Estimated by a model fitted to DFT

ML-HSE06 gives a single Zr atom replacing Hf directly beside Se occupying one O site in monoclinic HfO2 (remark: shallow levels aren't counted) a +6/+4 thermodynamic level (from VBM) of 0.73 eV.

ML-predicted HSE06 gives Ta(i) in charge state +4 in SiC (4H) a long-range migration barrier of 2.3 eV.

surrogate HSE06 gives an arsenic atom occupying an oxygen site next to magnesium in place of one aluminum atom in α-Al2O3 (remark: shallow levels aren't counted) a ε(+2/+1) − E_V of 2.06 eV.

ML-estimated HSE06 gives a single Be atom replacing Si adjacent to Zr on the Si sublattice in alpha-quartz SiO2 (remark: shallow levels aren't counted) a transition level above valence band (+1/0) of 0.07 eV.